Machine-learning estimates, not calculations

ML-estimated HSE06 gives the Ca_Ga substitutional defect directly beside one Mg atom in place of a host Ga atom in β-Ga2O3 (remark: shallow levels aren't counted) an energy of the 0/-1 transition above the valence band top of 1.1 eV. surrogate HSE06 predicts that a nearest-neighbor pair of niobium replacing a gallium atom and a Hf_Ga substitution in wurtzite GaN has a binding energy associated with Hf_Ga(+1) + Nb_Ga(0) → Hf_Ga–Nb_Ga(+1) of 0.33 eV. ML-HSE06 predicts that the Be_C-Mn_i pair in diamond has a complex binding energy with E_F at the conduction band's bottom of 2.17 eV. surrogate HSE06 predicts that the Fe_Ga substitutional defect paired with the Si_As substitutional defect at nearest-neighbour distance in zinc-blende GaAs [F-43m] has a reaction energy gain for Fe_Ga(-1) + Si_As(-1) → Fe_Ga–Si_As(-2) of -0.49 eV. ML-HSE06 gives a vacancy left by a missing O atom in the first coordination shell of one F atom in an interstitial position in α-quartz SiO2 (remark: shallow levels aren't counted) a transition level above valence band (+1/-1) of 4.61 eV. surrogate r2SCAN predicts that W_Ge with a neighbouring V_Ge [+1] in Ge [Fd-3m] (diamond-cubic) has an energy barrier for diffusion (excluding formation) of 1.48 eV. estimated HSE predicts that Li on Zr's site next to interstitial vanadium (V, which isn't a vacancy) in monoclinic ZrO2 [P21/c] (remark: shallow levels aren't counted) has a (0/-) defect level above the top of the valence band of 3.28 eV. ML-predicted HSE06 predicts that substitutional In on the Ti site in the first coordination shell of the Ti vacancy in rutile TiO2 [P42/mnm] (remark: shallow levels aren't counted) has a transition level above valence band (0/-1) of 0.57 eV. ML-HSE06 gives a complex of Au at a C site and a Cl interstitial in 4H-SiC [P63mc] a complex binding energy for total charge -1 of 1.97 eV. surrogate HSE06 gives substitutional F on the O sublattice paired with Lu at a Hf site in ferroelectric orthorhombic HfO2 a stabilization energy of the pair in F_O(-1) + Lu_Hf(-1) → F_O–Lu_Hf(-2) of 0.22 eV. surrogate r2SCAN gives migration of interstitial tungsten in Y2O3 [Ia-3] (bixbyite, charge +1) an energy barrier for diffusion (excluding formation) of 1.84 eV. surrogate HSE06 predicts that the Y_Ga-Zn_Ga pair in GaSb-I has a binding energy (positive if they attract) (Fermi level at the conduction band's bottom) of 0.01 eV. ML-estimated HSE06 gives a complex of Ti substituting for Al and a Li interstitial in wurtzite AlN a neutral-state association energy of 1.83 eV. ML-estimated HSE06 predicts that the nearest-neighbour pair of a single Au atom replacing Si and the Al-on-Si substitution in diamond cubic Si has a binding energy (positive if they attract) (Al_Si(-1) + Au_Si(0) → Al_Si–Au_Si(-1)) of 0.71 eV. ML-predicted r2SCAN predicts that the +1 state of Mn on interstitial sites in bixbyite In2O3 has a migration enthalpy of 0.8 eV. surrogate HSE06 predicts that one Sr atom in place of a host Al atom immediately neighbouring one S atom in place of a host O atom in α-Al2O3 has a pair binding energy (S_O(+2) + Sr_Al(+1) → S_O–Sr_Al(+3)) of 3.33 eV.